crystal, method, remark, work of separation W_sep [J m⁻²]
P-4m2 AlInP₂(100) [zincblende (110)] covered by I-42m Ag₂BaGeS₄(001), ML-r2SCAN+rVV10, this method failed a lab check, 0.67
P6₃/mmc ZrNi₃(0001) covered by Cmc2₁ Zn₂PN₃(100), ML-r2SCAN+rVV10, this method failed a lab check, 2.64
Fm-3m SrO(100) covered by Cmcm Fe₃Al₂Si₄(001), ML-r2SCAN+rVV10, this method failed a lab check, 1.50
"R-3m CaCN2(01-12) on Fd-3m Si(100), fit 4", ML-r2SCAN+rVV10, this method failed a lab check, 0.90
Pbcn Mo2C(010) on C2/c Ta2O5(100), ML-r2SCAN+rVV10, this method failed a lab check, 2.68
Pnnm FeSe₂(101) covered by P-3m1 Sb₂Te(0001), ML-r2SCAN+rVV10, this method failed a lab check, 0.48
P-6m2 NbN(10-10) covered by P6₃/mmc Zn(0001), ML-r2SCAN+rVV10, this method failed a lab check, 1.14
R-3m RbHoSe₂(0001) covered by Im-3m Li(111), ML-r2SCAN+rVV10, this method failed a lab check, 0.13
"Cmcm SrSn(001) covered by I4/mcm W₅Si₃(110), fit 2", ML-r2SCAN+rVV10, this method failed a lab check, 2.06
R-3m Sr₂NI(10-14) covered by Pm-3m BaMoO₃(100), ML-r2SCAN+rVV10, this method failed a lab check, 1.87
"Fm-3m LuS(100) covered by R-3m RbSmO₂(10-14), fit 2", ML-r2SCAN+rVV10, this method failed a lab check, 0.93
P4/mmm MnPt(001) covered by I4/mcm V₅Si₃(100), ML-r2SCAN+rVV10, this method failed a lab check, 4.38